Estimates from a network trained on simulations for possibly hypothetical materials (not simulated directly).

ML-DFT-r2SCAN predicts that Sr3Mn2Ir2O12 (P1, #1) has a shear modulus of 73 GPa.
ML-r²SCAN+rVV10 gives HfTaTi2V2B12 (P3m1, #156) a shear modulus of 249 GPa.
ML-DFT-r2SCAN predicts that the (0001) surface of BaLa2Te3 (P-3m1) has a surface energy of 0.77 J/m².
an ML model of the study of adsorption in HSE06+D4 (starting from r²SCAN+rVV10's structures) gives the (100) surface plane of V5Ga2P (I4/mcm, #140) an adsorption energy of O by HSE06+D4 of -2.94 eV.
ML-DD-RSH-CAM gives vanadium substituting for Bi in BiAlO3 (R32, #155) (remark: further charges may be stable) a transition level above valence band (0/-1) of 3.09 eV.
ML-DFT-r2SCAN gives a-Ge0.2As0.53Se0.27 (remark: a learned potential made the glass) a static dielectric constant of 14.1.
ML-DFT-r2SCAN predicts that MnRh2Zn (I212121, #24) has a formation energy of -0.42 eV per atom.
ML-r²SCAN+rVV10 with HSE06 band edges gives SrCl2 (110)/cubic HfO2 (110) a valence offset (film less substrate) of -0.84 eV.
ML-r²SCAN0 predicts that CsO (P63/mmc, #194) has a static dielectric constant of 7.7.
an ML model of a dielectric-dependent hybrid+SOC gives the NaxAg1−xNbO3 (x = 0.5)–PbZrxTi1−xO3 (x = 0.25) heterointerface, coherently strained to (001)-oriented K0.5Ag0.5NbO3 (remark: this method failed a lab check) an electron barrier from the first layer into the second of 0.32 eV.
ML-DFT-r2SCAN gives CdAlSbTe (R3m, #160) an electronic permittivity by r2SCAN of 9.1.
ML-DFT-r2SCAN gives PtCu2Au (P4/mmm, #123) a plasma frequency of 6.75 eV.